Machine-learning estimates, not calculations

surrogate r²SCAN+rVV10 predicts that Mg(0001) on a rhombohedral Al2O3(0001) substrate (remark: this method failed a lab check: work of separation) has a work of interfacial separation of 1.22 J m-2.
surrogate r²SCAN+rVV10 gives YP(100) on a body-centered cubic W(100) substrate a work of interfacial separation of 2.78 J m-2.
surrogate r²SCAN+rVV10 predicts that PtSi(101) on a Sn(101) substrate has a work of interfacial separation of 1.89 J m-2.
surrogate r²SCAN+rVV10 predicts that Pm-3m VRh3(111) on I4/mmm Sr2TiO4(001) (remark: this method failed a lab check: work of separation) has a work of interfacial separation of 1.46 J m-2.
surrogate r²SCAN+rVV10 gives Sn(110) on a Cr(100) substrate a work of interfacial separation of 2.38 J m-2.
surrogate r²SCAN+rVV10 gives I4/mmm Na2HgO2(001) on Pna21 MgSiN2(100) a work of interfacial separation of 1.05 J m-2.
surrogate r²SCAN+rVV10 gives P63/mcm Hf5Si3(0001) on P63/mcm Hf5Al3N(0001) a work of interfacial separation of 4.9 J m-2.
surrogate r²SCAN+rVV10 predicts that PdSb2(110) on a CoGa(110) substrate has a work of interfacial separation of 1.95 J m-2.
surrogate r²SCAN+rVV10 gives AlInAs2(001) [zincblende (100)] on a CaMg2As2(10-11) substrate a work of interfacial separation of 0.8 J m-2.
surrogate r²SCAN+rVV10 predicts that monoclinic MoTe2(001) on a PtS(100) substrate (remark: this method failed a lab check: work of separation) has a work of interfacial separation of 1.08 J m-2.
surrogate r²SCAN+rVV10 gives Fm-3m LaBi(100) on P-3m1 Pr2O2S(0001) (remark: this method failed a lab check: work of separation) a work of interfacial separation of 0.76 J m-2.
surrogate r²SCAN+rVV10 predicts that P63/mcm Ti5Si3(10-10) on Pnma ZrGe(001) has a work of interfacial separation of 3.12 J m-2.